Values estimated by a neural network for possibly hypothetical materials (not simulated directly)

According to ML-r2SCAN, Re3Os on an a-HfO2 substrate, with 7 interfacial O atoms per nm² (remark: a learned potential made the glass) has a work per unit area to separate the interface without relaxation of 2.3 J m⁻². At the ML-r2SCAN level, Sc3Ir on an a-SiO2 substrate (remark: a learned potential made the glass) shows a work per unit area to separate the interface without relaxation of 2.9 J m⁻². According to ML-r2SCAN, crystalline Ti3InC4 on an a-ZrO2 substrate (remark: a learned potential made the glass) has a work per unit area to separate the interface without relaxation of 3.0 J m⁻². At the ML-r2SCAN level, largely disordered LuTi on an a-ZrO2 substrate (remark: a learned potential made the glass) shows a work per unit area to separate the interface without relaxation of 5.2 J m⁻². According to ML-r2SCAN, crystalline RuTc on an a-HfO2 substrate (remark: a learned potential made the glass) has a work per unit area to separate the interface without relaxation of 1.9 J m⁻². According to ML-r2SCAN, Ba3Tc on amorphous ZrO2 (remark: a learned potential made the glass) has a work per unit area to separate the interface without relaxation of 2.9 J m⁻². At the ML-r2SCAN level, largely disordered Cd3Al on an a-ZrO2 substrate (remark: a learned potential made the glass) shows a work per unit area to separate the interface without relaxation of 1.3 J m⁻². According to ML-r2SCAN, WSi3 on amorphous HfO2 with 7 O/nm² between them (remark: a learned potential made the glass) has a work per unit area to separate the interface without relaxation of 2.7 J m⁻². According to ML-r2SCAN, ZrHf on an a-Al2O3 substrate (remark: a learned potential made the glass) has a work per unit area to separate the interface without relaxation of 3.8 J m⁻². At the ML-r2SCAN level, MoY on an a-ZrO2 substrate, with 4.5 interfacial O atoms per nm² (remark: a learned potential made the glass) shows a work per unit area to separate the interface without relaxation of 4.0 J m⁻². At the ML-r2SCAN level, crystalline MoZrC2 on an a-HfO2 substrate, with 7 interfacial O atoms per nm² (remark: a learned potential made the glass) shows a work per unit area to separate the interface without relaxation of 2.8 J m⁻². According to ML-r2SCAN, Tc3Ta on an a-Al2O3 substrate (remark: a learned potential made the glass) has a work per unit area to separate the interface without relaxation of 2.4 J m⁻². At the ML-r2SCAN level, NiIr on an a-ZrO2 substrate (remark: a learned potential made the glass) shows a work per unit area to separate the interface without relaxation of 2.1 J m⁻². According to ML-r2SCAN, crystalline V3Nb on an a-HfO2 substrate, with 4.5 interfacial O atoms per nm² (remark: a learned potential made the glass) has a work per unit area to separate the interface without relaxation of 3.3 J m⁻². At the ML-r2SCAN level, largely disordered Hf3Ru on amorphous Al2O3 with 7 O/nm² between them (remark: a learned potential made the glass) shows a work per unit area to separate the interface without relaxation of 3.2 J m⁻². According to ML-r2SCAN, crystalline Ni3Ir on an a-HfO2 substrate (remark: a learned potential made the glass) has a work per unit area to separate the interface without relaxation of 1.6 J m⁻². According to ML-r2SCAN, Cu3Os on an a-Al2O3 substrate, with 7 interfacial O atoms per nm² (remark: a learned potential made the glass) has a work per unit area to separate the interface without relaxation of 2.2 J m⁻². According to ML-r2SCAN, TcTi on amorphous Al2O3 (remark: a learned potential made the glass) has a work per unit area to separate the interface without relaxation of 3.0 J m⁻². According to ML-r2SCAN, Hf3Ta on an a-HfSiO4 substrate (remark: a learned potential made the glass) has a work per unit area to separate the interface without relaxation of 3.1 J m⁻². At the ML-r2SCAN level, crystalline Pt3W on an a-HfO2 substrate (remark: a learned potential made the glass) shows a work per unit area to separate the interface without relaxation of 2.4 J m⁻². At the ML-r2SCAN level, NbPt on amorphous SiO2 (remark: a learned potential made the glass) shows a work per unit area to separate the interface without relaxation of 1.3 J m⁻². At the ML-r2SCAN level, crystalline PdZn on an a-Al2O3 substrate (remark: a learned potential made the glass) shows a work per unit area to separate the interface without relaxation of 0.9 J m⁻². According to ML-r2SCAN, Cd3Ru on an a-ZrO2 substrate (remark: a learned potential made the glass) has a work per unit area to separate the interface without relaxation of 0.6 J m⁻². At the ML-r2SCAN level, crystalline TiMo on an a-ZrO2 substrate (remark: a learned potential made the glass) shows a work per unit area to separate the interface without relaxation of 3.9 J m⁻².